About these data: all values are estimated by a machine-learned model of the named method and are neither calculated nor measured. Some random noise has been added.

Evaluating the complex binding energy (neutral pair from neutral constituents, positive means attraction) for C on Ge's site next to interstitial Cr in diamond-cubic Ge (Fd-3m) with estimated HSE06 gives 1.84 eV.
For a system consisting of a complex of Mg at a substitutional site and In at a substitutional site in α-germanium, the estimated HSE06 binding energy Eb (neutral pair from neutral constituents, > 0 is attractive) is 0.5 eV.
According to estimated HSE06, the binding energy of the complex for neutral pair from neutral constituents (> 0 is attractive) for the Mnᵢ-W_Ga complex in gallium arsenide GaAs equals 1.4 eV.
The interfacial segregation energy that estimated r²SCAN assigns to the Ga-on-Si substitution located at the SiGe(100)/V (bcc) boundary (remark: an idealized interface) is -0.4 eV.
For the capture energy (drop in energy on adding one neutral interstitial to the neutral cluster) for a cluster of three Sb substituted next to a vacancy in α-Ge with Pd at an interstitial site attached, the estimated HSE06 value is 2.10 eV.
For the HfGe/Si(111) heterointerface hosting one Au atom in an interstitial position (remark: an idealized interface), we find the estimated r²SCAN best-site segregation energy (interface minus semiconductor interior) to be -2.6 eV.
The estimated HSE06 functional places the association energy for neutral pair from neutral constituents (energy released on pairing) for Br on Si's site next to Ru on Ge's site in zinc-blende SiGe (F-43m, an ordered alloy) at 1.5 eV.
Turning to the Mn-Y pair (MnGe–YSi) in zinc-blende SiGe (ordered alloy structure), the estimated HSE06 association energy (neutral pair from neutral constituents, > 0 is attractive) amounts to about 1.69 eV.
For the complex binding energy (energy cost of separating the pair) for neutral defects for the Na–Pd complex (Na$_{\mathrm{Be}}$–Pd$_{\mathrm{i}}$) in wurtzite beryllium oxide (#186), the estimated HSE06 value is 7.2 eV.
Density functional theory with estimated r²SCAN puts the separation energy per unit area (after relaxation, impurity kept on the side that minimizes the energy) for Ta(110) on AlF3(11-20) (rhombohedral trifluoride type) with an amount of Mn equivalent to 1/3 ML trapped beneath the film (remark: not checked against measurements) at 0.8 J/m^2.
The estimated HSE06 result for the binding energy (positive if they attract) (between neutral defects) of a H–Y defect pair (Hᵢ–Y_Ge) in zinc blende SiGe (No. 216, ordered alloy) is 2.45 eV.
What does estimated r²SCAN give for the segregation energy (minimum dopant energy over interface sites minus its energy within the semiconductor) of a single B interstitial at the interface between a-Al2Si2O7 and Ge(100) (remark: an idealized interface; a learned potential made the glass)? -5.42 eV.
Property: binding energy (positive if they attract) (between neutral defects); system: a defect pair of a F dopant on an O site and a Si dopant on an O site (F_O–Si_O) in o-HfO2 (Pca21); estimated HSE06 value: 2.2 eV.
Applied to the Mo–N complex (MoSi–NC) in 4H-carborundum (P6_3mc, No. 186), estimated HSE06 gives the pair binding energy (neutral defects, > 0 is attractive) as 2.9 eV.
With estimated r²SCAN, the interfacial work of separation (both surfaces relaxed, impurity retained by the one that binds it more strongly) for ZnGa2O4(001) (spinel type) coated with Rh(001), with 8.7 P atoms per square nanometre at the boundary (remark: not checked against measurements) is about 0.6 J/m^2.
Result for an overlayer of Pt(001) on NaTaO3(120) (orthorhombic perovskite type) with 7.5 Si atoms per square nanometre at the buried interface (remark: not checked against measurements), estimated r²SCAN level, work of adhesion (energy per area to part the interface into relaxed surfaces, leaving the impurity where the energy is lower): 1.12 J/m^2.
Turning to S on the Si sublattice in the interfacial region of ZrCu5/Si(111) (remark: an idealized interface), the estimated r²SCAN dopant segregation energy (positive if the dopant prefers the semiconductor interior to every interface site) amounts to -2.0 eV.
